Machine-learning estimates, not calculations

With estimated r2SCAN+rVV10, we obtain for Pnma Sr2Ge(001) on F-43m ZnS(100) an interface separation energy of 1.45 J/m².
Calculations on Fd-3m La2Hf2O7(110) on R-3 BaSnF6(10-10) with estimated r2SCAN+rVV10 yield an interface separation energy of 0.74 J/m².
With estimated r2SCAN+rVV10, we obtain for a TbZn(111)/Au(111) junction an interface separation energy of 3.14 J/m².
With estimated r2SCAN+rVV10, we obtain for a hexagonal Co(10-10)/Nd₂O₂Te(103) junction (remark: this method failed a lab check: work of separation) an interface separation energy of 1.63 J/m².
Calculations on a Ni₃Sn₄(100)/RbF(100) junction with estimated r2SCAN+rVV10 (remark: this method failed a lab check: work of separation) yield an interface separation energy of 0.69 J/m².
With estimated r2SCAN+rVV10, we obtain for Fd-3m SrPd2(111) on Fm-3m Ag(100) an interface separation energy of 1.78 J/m².
With estimated r2SCAN+rVV10, we obtain for a V₆C₅(0001)/ZnGeO₃(0001) junction (remark: this method failed a lab check: work of separation) an interface separation energy of 1.27 J/m².
With estimated r2SCAN+rVV10, we obtain for a MgB₂(0001)/BaH₂(001) junction (remark: this method failed a lab check: work of separation) an interface separation energy of 1.67 J/m².